Output of a DFT surrogate for real and hypothetical materials (not calculations)

The (110) surface plane of LiSrNiSi [Cmcm] was studied in ML-r2SCAN+rVV10, where its specific surface energy equals 0.8 J/m².
a-Al2O3 with an Au3Ti metal gate, interfacial oxygen 2 nm⁻² was studied in ML-r²SCAN (remark: a learned potential made the glass), where its work of separation with slabs frozen at the interface geometry equals 2.2 J/m².
Within ML-r²SCAN, a-HfO2 with a crystalline Os3TiN4 metal gate, interfacial oxygen 4.5 nm⁻² (remark: a learned potential made the glass; this method failed a lab check) is found to have a metal gate effective work function of 5.0 eV.
Within ML-r2SCAN+rVV10, TiSn6W7S22 [P63/mcm] is found to have a heat of formation of -0.8 eV/atom.
Within ML-r2SCAN+rVV10, the (102) surface plane of MgSnSbP [I212121] is found to have a specific surface energy of 0.7 J/m².
Within ML-r2SCAN+U, Ca3ZnO4 [Cm] (remark: without LO-TO splitting) is found to have a top zone-centre optical mode of 546 cm^-1.
Within ML-HSE06, NdBi2S4I [P4/mmm] is found to have an optical dielectric constant of 9.
The La–Ta antisite pair in TaLa2 [P6222] (charge: 0) was studied in ML-r²SCAN, where its close anti-site pair energy equals 1.3 eV.
LaBi3Se6 [P21/m] was studied in ML-TASK, where its predicted E_gap equals 1.7 eV.
Within ML-r²SCAN, PtInTeO6 [P42nm] is found to have a heat of formation of -1.0 eV/atom.
Bi2TeSe2 [P-3m1] was studied in ML-r²SCAN (remark: without LO-TO splitting), where its top zone-centre optical mode equals 164 cm^-1.
The (301) surface of Ni6CuZn2 [P42/mnm] was studied in ML-RPBE, where its E_ads(H) from RPBE equals -0.6 eV.